Estimates, from a fitted model

For each compound: ML-estimated highest optical phonon frequency [wavenumbers]; ML-estimated polycrystalline Young's modulus [GPa]; ML-estimated thermal conductivity κ [W/(cm K)]; ML-estimated melting temperature T_m [kelvins]; ML-estimated enthalpy of formation [eV atom⁻¹]
Tl<sub>3</sub>NbSe<sub>4</sub> is 284 22.1 0.0035 911 -0.58
Mg<sub>3</sub>IrO<sub>2</sub>(BO<sub>3</sub>)<sub>2</sub> is 1264 184 0.054 1613 -2.5
AsBrSe is 281 25.0 0.013 516 -0.30
CrSi<sub>2</sub>O<sub>5</sub> is 1080 185 0.052 1554 -2.8
Mg<sub>3.88</sub>Zn<sub>0.12</sub>Ta<sub>2</sub>O<sub>9</sub> is 839 216 0.043 2018 -3.1
HoN<sub>3</sub>Sc is 853 253 0.048 1938 -1.6
dysprosium diantimonide (DySb<sub>2</sub>) is 169 84 0.10 1551 -0.9
Cs<sub>2</sub>SrTiNiF<sub>10</sub> is 606 56 0.010 1063 -3.3
MnO<sub>1.9</sub>S<sub>0.1</sub> is 925 121 0.042 1490 -2.0
Sc0.96Nd0.04H1.92 is 1265 152 0.43 1429 -0.71
Mg<sub>2</sub>P<sub>1.73</sub>As<sub>0.27</sub>O<sub>7</sub> is 1223 159 0.036 1461 -2.8
MnO<sub>13</sub> is 1453 19.3 0.022 272 -0.14
Sr<sub>2</sub>Fe<sub>0.6</sub>Ni<sub>0.4</sub>TeS<sub>6</sub> is 419 53 0.010 1065 -1.1
Ba<sub>3</sub>Mo<sub>4</sub>O<sub>11</sub> (space group P1) is 714 184 0.09 1758 -2.5
TiMn3O6 is 734 170 0.030 1759 -2.4
Ca0.6Mg0.4O is 511 216 0.11 2452 -3.2
Zn<sub>2</sub>Ga<sub>2</sub>S<sub>5</sub> (space group P-3m1) is 456 67 0.032 1279 -0.9
Mg3Co4Ta6O24 is 874 229 0.027 1940 -2.7
Fe<sub>0.1</sub>Bi<sub>1.9</sub>O<sub>3</sub> is 631 75 0.012 1133 -1.3
SiZn<sub>2</sub> is 263 125 0.09 991 -0.06
TmTiC2 (space group Pnma) is 800 283 0.19 2550 -0.72
LuZn<sub>4</sub>Cu<sub>3</sub>O<sub>12</sub> is 644 177 0.036 1293 -1.4
YbGa3(BO3)4 is 1339 215 0.063 1654 -2.7
NaInBrF<sub>9</sub> is 649 25.9 0.009 518 -1.8